Task: estimate the ML-GGA-PBEsol result for the (221) surface of Cr3Ir [Pm-3n].
Answer: surface energy 3.31 J/m²

Q: What does ML-r²SCAN give for the neutral V_Ni defect in tetragonal Fe1 Ni1 [P4/mmm] (nickel-rich environment)?
A: The defect formation energy is 2.04 eV.

Q: What does ML-HSE give for monoclinic Fe1 In1 S6 Sc1 [Cm]?
A: The estimated band gap is 1.50 eV.

Task: estimate the ML-r2SCAN and r2SCAN+rVV10 result for monoclinic Cr2 Se9 [C2/c].
Answer: electronic permittivity 9.7

Task: estimate the ML-r²SCAN result for Li3AuS8 [P-1].
Answer: energy of formation -0.55 eV per atom

Q: What does ML-r²SCAN give for monoclinic In2 Mg2 Zn3 [C2/m]?
A: The plasma frequency is 7.35 eV.

Task: estimate the ML-r²SCAN result for MnPd6Tl [I4mm].
Answer: shear modulus 44.3 GPa

Q: What does ML-r2SCAN with HSE06 band edges give for P on Si's site in Sr3Ta6Si4O26 [P-62m] (remark: further charges may be stable)?
A: The transition level above valence band (+1/0) is 4.71 eV.